crystal & symmetry & theory & result \\
\hline
Li₂O₂ & Cmce & ML-r2SCAN, quasi-harmonic to first order & mean linear thermal expansion at 300 K by r2SCAN 25 10⁻⁶/K \\
Mg2InB2 & R-3m & ML-r2SCAN+rVV10, quasi-harmonic to first order & mean linear thermal expansion at 300 K by r2SCAN 15 10⁻⁶/K \\
GaTi5O4 & C2/m & ML-r2SCAN, quasi-harmonic to first order & mean linear thermal expansion at 300 K by r2SCAN 8 10⁻⁶/K \\
Bi2MgRhO6 & I4/mmm & ML-r2SCAN, quasi-harmonic to first order & mean linear thermal expansion at 300 K by r2SCAN 11 10⁻⁶/K \\
Ge₂Li₆O₇ & P2₁/c & ML-r2SCAN, quasi-harmonic to first order & mean linear thermal expansion at 300 K by r2SCAN 16 10⁻⁶/K \\
Ge₅IrLa₇Rh₉ & Cmcm & ML-r2SCAN & mean linear thermal expansion at 300 K 10 ppm/K \\
Ge₂LaPt₃ & C2/m & ML-r2SCAN, quasi-harmonic to first order & mean linear thermal expansion at 300 K by r2SCAN 11 10⁻⁶/K \\
Li2Ca3Zn2P4 & C2/m & ML-r2SCAN & mean linear thermal expansion at 300 K 16 ppm/K \\
AsGa₆In₂P₇ & P2/m & ML-r2SCAN & mean linear thermal expansion at 300 K 6 ppm/K \\
As₂FeN₂V & P6/mmm & ML-r2SCAN, quasi-harmonic to first order & mean linear thermal expansion at 300 K by r2SCAN 10 10⁻⁶/K \\
AgOs₁₅Si₁₆ & R3 & ML-r2SCAN, quasi-harmonic to first order & mean linear thermal expansion at 300 K by r2SCAN 4 10⁻⁶/K \\
CrFe₃Li₆O₁₁Re & Pnna & ML-r2SCAN, quasi-harmonic to first order & mean linear thermal expansion at 300 K by r2SCAN 15 10⁻⁶/K \\